{"compound": "Pbcm TlF(100) on Fd-3m C(100), fit 4", "method": "ML-r2SCAN+rVV10", "remark": "this method failed a lab check", "work of separation [J/m²]": 0.53}
{"compound": "hexagonal BN(0001) grown on monoclinic ZnGeO3(11-1)", "method": "ML-r2SCAN+rVV10", "remark": "this method failed a lab check", "work of separation [J/m²]": 0.36}
{"compound": "hexagonal Zr5Si3(10-11) grown on cubic Ni3Ge(110), lattice match 3", "method": "ML-r2SCAN+rVV10", "remark": "this method failed a lab check", "work of separation [J/m²]": 4.78}
{"compound": "B2 TbMg(100) grown on cubic CaO(100)", "method": "ML-r2SCAN+rVV10", "remark": "this method failed a lab check", "work of separation [J/m²]": 0.92}
{"compound": "hexagonal NbSe2(0001) grown on orthorhombic PtGe2(110)", "method": "ML-r2SCAN+rVV10", "remark": "this method failed a lab check", "work of separation [J/m²]": 0.76}
{"compound": "cubic GaSb(110) grown on rhombohedral BaTiO3(11-20), lattice match 2", "method": "ML-r2SCAN+rVV10", "remark": "this method failed a lab check", "work of separation [J/m²]": 0.70}
{"compound": "cubic ScAl3(110) grown on cubic PbSe(100)", "method": "ML-r2SCAN+rVV10", "remark": "this method failed a lab check", "work of separation [J/m²]": 1.32}
{"compound": "rock-salt KI(100) grown on cubic CsPbCl3(100)", "method": "ML-r2SCAN+rVV10", "remark": "this method failed a lab check", "work of separation [J/m²]": 0.32}
{"compound": "cubic LuS(100) grown on cubic ScNiBi(110)", "method": "ML-r2SCAN+rVV10", "remark": "this method failed a lab check", "work of separation [J/m²]": 1.42}
{"compound": "rock-salt InTe(111) grown on tetragonal Si3Ge(110) [diamond structure (100)]", "method": "ML-r2SCAN+rVV10", "remark": "this method failed a lab check", "work of separation [J/m²]": 1.38}
{"compound": "cubic HoTl(100) grown on GeAsTe(001) (Pnna)", "method": "ML-r2SCAN+rVV10", "remark": "this method failed a lab check", "work of separation [J/m²]": 2.83}
{"compound": "tetragonal LuVO4(100) grown on cubic Si(110)", "method": "ML-r2SCAN+rVV10", "remark": "this method failed a lab check", "work of separation [J/m²]": 1.34}
{"compound": "P-3m1 TiSe2(0001) on Fd-3m Ca2Ta2O7(110)", "method": "ML-r2SCAN+rVV10", "remark": "this method failed a lab check", "work of separation [J/m²]": 0.29}
{"compound": "hexagonal Ti(10-10) grown on orthorhombic Sb2S3(100)", "method": "ML-r2SCAN+rVV10", "remark": "this method failed a lab check", "work of separation [J/m²]": 3.75}
{"compound": "orthorhombic MgGeN2(010) grown on hexagonal CuScO2(11-20)", "method": "ML-r2SCAN+rVV10", "remark": "this method failed a lab check", "work of separation [J/m²]": 1.76}
{"compound": "cubic V3Si(100) grown on zinc-blende BeTe(110)", "method": "ML-r2SCAN+rVV10", "remark": "this method failed a lab check", "work of separation [J/m²]": 1.73}
{"compound": "bcc Ta(100) grown on cubic MgAl2O4(100), lattice match 2", "method": "ML-r2SCAN+rVV10", "remark": "this method failed a lab check", "work of separation [J/m²]": 2.63}
{"compound": "orthorhombic W2C(010) grown on orthorhombic Sb2S3(100)", "method": "ML-r2SCAN+rVV10", "remark": "this method failed a lab check", "work of separation [J/m²]": 2.52}
{"compound": "cubic MgRh2O4(110) grown on hexagonal InN(10-10)", "method": "ML-r2SCAN+rVV10", "remark": "this method failed a lab check", "work of separation [J/m²]": 2.36}
{"compound": "hexagonal Pt2Si3(0001) grown on hexagonal Hf5Si3(0001)", "method": "ML-r2SCAN+rVV10", "remark": "this method failed a lab check", "work of separation [J/m²]": 3.96}
{"compound": "orthorhombic Nb2B3(010) grown on β-TeO3(01-12)", "method": "ML-r2SCAN+rVV10", "remark": "this method failed a lab check", "work of separation [J/m²]": 5.99}
{"compound": "monoclinic HfTe3(001) grown on monoclinic As2Te3(001)", "method": "ML-r2SCAN+rVV10", "remark": "this method failed a lab check", "work of separation [J/m²]": 0.29}
{"compound": "tetragonal ThOSe(001) grown on TiO2(112) (I4_1/amd)", "method": "ML-r2SCAN+rVV10", "remark": "this method failed a lab check", "work of separation [J/m²]": 0.56}
{"compound": "cubic RbF(100) grown on monoclinic BiVO4(110), lattice match 2", "method": "ML-r2SCAN+rVV10", "remark": "this method failed a lab check", "work of separation [J/m²]": 0.43}
{"compound": "hexagonal MoS2(0001) grown on rhombohedral RbTbS2(10-14), lattice match 2", "method": "ML-r2SCAN+rVV10", "remark": "this method failed a lab check", "work of separation [J/m²]": 0.33}
{"compound": "cubic NdSe(100) grown on cubic BaO(100)", "method": "ML-r2SCAN+rVV10", "remark": "this method failed a lab check", "work of separation [J/m²]": 0.75}
{"compound": "Pnma CaH2(100) on Pn-3m Ag2O(110)", "method": "ML-r2SCAN+rVV10", "remark": "this method failed a lab check", "work of separation [J/m²]": 2.00}
{"compound": "Im-3m V(110) on Pmc21 AlInN2(100) [wurtzite (11-20)]", "method": "ML-r2SCAN+rVV10", "remark": "this method failed a lab check", "work of separation [J/m²]": 3.74}
{"compound": "Pm-3m ZrRu(110) on Pm-3m NbO(100)", "method": "ML-r2SCAN+rVV10", "remark": "this method failed a lab check", "work of separation [J/m²]": 3.86}
{"compound": "hexagonal WC(10-11) grown on cubic NbRuSb(110)", "method": "ML-r2SCAN+rVV10", "remark": "this method failed a lab check", "work of separation [J/m²]": 3.69}
{"compound": "I-42d CdGeAs2(100) on I4/mmm Sr2ZnN2(001)", "method": "ML-r2SCAN+rVV10", "remark": "this method failed a lab check", "work of separation [J/m²]": 1.04}
{"compound": "tetragonal BaS3(001) grown on rhombohedral GaF3(01-12)", "method": "ML-r2SCAN+rVV10", "remark": "this method failed a lab check", "work of separation [J/m²]": 0.65}